Crystal & Symmetry & Theory & Remark & Result \\
\hline
SnAlInO$_{4}$ & Pc, no. 7 & ML-r2SCAN+rVV10 & - & valence-band hole effective mass 1.68 m0 \\
HfAuKSe$_{2}$S & Cmcm, no. 63 & ML-r2SCAN & - & valence-band hole effective mass 0.48 m0 \\
Au(110) deposited on PbO(100), lattice match 2 & - & ML-r2SCAN+rVV10 with HSE06 band edges & this method failed a lab check & electron barrier height 1.04 eV \\
a-Si$_{0.59}$Ta$_{0.17}$Zr$_{0.15}$B$_{0.09}$O$_{x}$N$_{y}$ (N/(N+O) = 0.28) & - & ML-r2SCAN+rVV10 & a learned potential made the glass & Young's modulus E 103 GPa \\